* MgCaTe2 (space group No. 122), Te antisite on the Ca site: ML-r²SCAN+rVV10 with HSE06 band edges (remark: further charges may be stable) acceptor ionization energy (0/1−) 2.0 eV
* La3ZnTiS7 (space group P63), F on S's site: ML-DFT-HSE06 (remark: further charges may be stable) acceptor ionization energy (0/1−) 1.6 eV
* Ba3As14 (space group No. 14), Se substitutional on As: ML-r²SCAN+rVV10 with HSE06 band edges (remark: further charges may be stable) acceptor ionization energy (0/1−) 1.3 eV
* LuVO4 (space group No. 141), Mg substitutional on Lu: ML-DD-RSH-CAM (remark: further charges may be stable) acceptor ionization energy (0/1−) 1.6 eV